Surrogate-model predictions

[ML-estimated HSE06] cubic BN, complex of a carbon atom occupying a boron site and yttrium in place of one boron atom: binding energy for all-neutral constituents = 0.81 eV
[surrogate HSE06] monoclinic ZrO2, nearest-neighbor pair of Na in place of one Zr atom and Al substituting for Zr (remark: shallow levels aren't counted): ε(0/-1) − E_V = 0.75 eV
[surrogate HSE06] hexagonal La2O3, complex of Ge on the La sublattice and S occupying one O site at nearest-neighbour separation: neutral-state association energy = 1.19 eV
[surrogate HSE06] SnO2 (space group P42/mnm), W migration by the interstitial mechanism, rutile, charge +4: migration barrier = 1.62 eV
[ML-HSE06] ceria (CeO2) (space group Fm-3m), complex of silicon replacing a cerium atom and zinc replacing a cerium atom: defect-pair binding energy for Si_Ce(0) + Zn_Ce(0) → Si_Ce–Zn_Ce(0) = 0.82 eV
[ML-HSE06] monoclinic HfO2, cadmium substituting for hafnium next to phosphorus replacing a hafnium atom: complex binding energy for total charge 0 = 0.89 eV
[ML-estimated HSE06] bixbyite In2O3, extra, interstitial Li atom beside Ga substituting for O (remark: shallow levels aren't counted): +6/+4 charge-state transition energy above the VBM = 1.06 eV
[ML-HSE06] α-quartz SiO2 (space group P3221), S substituting for O in the first coordination shell of Re substituting for Si: equilibrium binding energy at the conduction band's bottom = 1.14 eV
[ML-predicted HSE06] wurtzite GaN, Be on Ga's site next to Sr on Ga's site: stabilization energy of the pair in Be_Ga(-1) + Sr_Ga(0) → Be_Ga–Sr_Ga(-1) = 0.82 eV
[estimated r2SCAN] Al2O3 (space group C2/m), interstitial Co diffusion, θ-phase, charge +3: diffusion barrier = 1.47 eV
[ML-predicted HSE06] 4H-SiC (space group P63mc), Te on C's site next to vanadium (V, which isn't a vacancy) on Si's site (remark: shallow levels aren't counted): (-/0) charge transition level above the VBM = 2.98 eV
[ML-estimated HSE06] zinc-blende GaP, single Nb atom replacing Ga with an extra Be atom between lattice sites as its nearest neighbour: binding energy for E_F pinned at mid-gap = 0.63 eV